Estimates, from a fitted model

Columns: ML-estimated fundamental gap [electron volts]; ML-estimated elastic modulus [GPa]; ML-estimated thermal conductivity [W/(cm K)]; ML-estimated static dielectric constant ε(0); ML-estimated nanoindentation hardness [gigapascals]
K$_{0.94}$Na$_{0.06}$F = 10.35 41.1 0.039 5.6 0.338
Ba$_{0.5}$Sr$_{0.5}$Si$_{2}$ = 1.17 75 0.12 18 4.23
CsPrZnS$_{3}$ = 3.20 44.9 0.009 11 2.21
Ba3Dy2P4O16 = 6.92 98 0.017 10 4.63
Pr$_{4}$O$_{3}$NCl$_{3}$ = 4.02 93 0.016 15 4.29
Ge$_{3}$P$_{4}$ = 1.15 90 0.09 15 6.5
KN8 = 4.88 25.0 0.024 5.2 1.14
In1.26Ga0.74Te3 = 1.07 36.2 0.009 14 2.10